Surrogate-model predictions

{"compound": "wurtzite GaN", "space_group": "P63mc", "system": "As atom occupying a N site paired with Y on the Ga site", "method": "ML-HSE06", "remark": "shallow levels aren't counted", "depth of the +4/+2 level below the CBM [eV]": 3.18}
{"compound": "bulk hexagonal BN", "system": "nearest-neighbour pair of the K_B substitutional defect and Si substituting for B", "method": "ML-predicted HSE06", "remark": "shallow levels aren't counted", "+1/0 thermodynamic level below the CBM [eV]": 3.92}
{"compound": "3C-SiC", "system": "P occupying one Si site paired with S substituting for Si at nearest-neighbour distance", "method": "ML-predicted HSE06", "remark": "shallow levels aren't counted", "E_C − ε(+3/+2) [eV]": 1.17}
{"compound": "wurtzite ZnO", "system": "Li at a site normally held by Zn adjacent to the P-on-O substitution", "method": "ML-HSE06", "remark": "shallow levels aren't counted", "transition level below conduction band (+4/+2) [eV]": 1.82}